# Values estimated by a neural network for materials that may not exist

[ML-DFT (r2SCAN)] cubic Ce4MgRh in F-43m, (110)-oriented surface: work function φ = 3.02 eV
[ML-r2SCAN+rVV10] orthorhombic MgRhZn in Cmcm: bulk modulus B_0 = 118 GPa
[ML-DFT (r2SCAN)] orthorhombic Na3BeH5 in Amm2 (remark: without LO-TO splitting): highest Γ-point phonon frequency = 1834 cm⁻¹
[ML-r2SCAN with HSE06's shift] Hf0.69Zr0.18Si0.13O2 glass (remark: a learned potential made the glass; this method failed a lab check): predicted Tauc gap = 5.43 eV
[ML-r2SCAN+rVV10] monoclinic MgIn6Bi2 in C2/m: plasma energy = 5.35 eV
[ML-HSE06 with spin–orbit coupling] interface of In0.125Al0.875As0.25Sb0.75 with Al0.6875Ga0.3125As0.1875Sb0.8125 on a (001) InP substrate (remark: this method failed a lab check): conduction band offset of Al0.6875Ga0.3125As0.1875Sb0.8125 with respect to In0.125Al0.875As0.25Sb0.75 = 0.06 eV
[ML-HSE06 with spin–orbit coupling] interface of ZnCdTe (Zn fraction 0.3125) with Cd0.6875Mg0.3125Se0.125Te0.875 on a (001) CdTe substrate (remark: this method failed a lab check): conduction band offset of Cd0.6875Mg0.3125Se0.125Te0.875 with respect to Zn0.3125Cd0.6875Te = 0.06 eV
[ML-hybrid DFT (HSE06)] rhombohedral BiScCr2O6 in R3: ε_inf = 5.53
[ML-hybrid DFT (HSE06)] trigonal NaTlZrBr6 in P-31c: predicted band gap = 3.06 eV
[ML-r2SCAN+rVV10 with HSE06 band edges] ScPd3(100) contact to monoclinic HfO2(111) (remark: this method failed a lab check): n-SBH = 1.56 eV
[ML-r2SCAN+rVV10 with HSE06 band edges] single-layer MoSe2/Ag(100) interface (remark: this method failed a lab check): n-SBH = 0.53 eV
[ML-r2SCAN+rVV10 with HSE06 band edges] single-layer BiOI/TiSe2 interface (remark: this method failed a lab check): n-SBH = 0.63 eV
[ML-r2SCAN with HSE06 band edges] monoclinic Ag2MnSiSe4 in Pc, point defect Ag_Si, in the growth that favours it most (remark: further charges may be stable): defect formation energy at mid-gap = 1.36 eV
[ML-r2SCAN+rVV10] CdO(100) on MgGeP2(100) (remark: this method failed a lab check): work per unit area to separate the interface into two free surfaces = 1.23 J m⁻²
[ML-r2SCAN+rVV10] monoclinic C7H13IO5 in C2: effective mass of a hole (m*_h) = 8.0 mₑ
[ML-r2SCAN+rVV10] Bi2Mn3Te6 in R3m, Bi and Mn on each other's sites, charge: 0: antisite pair formation energy (nearby sites) = 0.33 eV